Estimated by a model fitted to DFT

crystal  method  ideal work of separation (W$_{sep}$) [J m-2]
MAX-phase V$_{2}$GaC(0001) on top of cubic CoSi$_{2}$(110)  ML-r2SCAN+rVV10  4.95
hexagonal CuS(0001) on top of orthorhombic Cu$_{2}$GeTe$_{3}$(101)  ML-r2SCAN+rVV10  1.07